Estimated by a model fitted to DFT

Formula  Method  Remark  Work of separation W_sep [J m⁻²]
cubic KTaO3(110)/tetragonal ZnGeAs2(110) interface  surrogate r2SCAN+rVV10  -  0.98
cubic Ti3AlC(100)/cubic LiZnP(110) interface  surrogate r2SCAN+rVV10  this method failed a lab check: work of separation  1.85
trigonal MgI2(01-11)/orthorhombic ZnSb(010) interface  surrogate r2SCAN+rVV10  -  0.29
tetragonal TiH2(101)/cubic Ti2C(111) interface  surrogate r2SCAN+rVV10  -  3.99
Fm-3m PbSe(100) on Cmce LaOS(201)  surrogate r2SCAN+rVV10  -  0.73
cubic TiCoSb(110)/orthorhombic LaOS(111) interface  surrogate r2SCAN+rVV10  -  1.72
tetragonal TiH2(101)/cubic TaN(100) interface  surrogate r2SCAN+rVV10  -  1.76
Fd-3m C(100) on P4/nmm LaOF(001)  surrogate r2SCAN+rVV10  -  1.33
orthorhombic RuB2(001)/cubic HfIr3(111) interface  surrogate r2SCAN+rVV10  -  4.52
YVO4(110)–Ir(111) interface  surrogate r2SCAN+rVV10  this method failed a lab check: a work of adhesion's change between two substrates  0.97
P-6m2 WC(11-20) on Pnma Ni2Ge(100)  surrogate r2SCAN+rVV10  -  3.73
P-3m1 TiSe2(0001) on C2/m TaSb2(20-1)  surrogate r2SCAN+rVV10  -  0.44
Im-3m Ta(100) on R-3c Zr3O(0001)  surrogate r2SCAN+rVV10  -  3.89
tetragonal Nb5Ge3(110)/monoclinic Ta6S(001) interface  surrogate r2SCAN+rVV10  -  4.93
cubic LuS(100)/cubic SiC2N4(110) interface  surrogate r2SCAN+rVV10  this method failed a lab check: work of separation  0.73
tetragonal ZrH2(101)/monoclinic Ga4GeO8(20-1) interface  surrogate r2SCAN+rVV10  this method failed a lab check: work of separation  1.13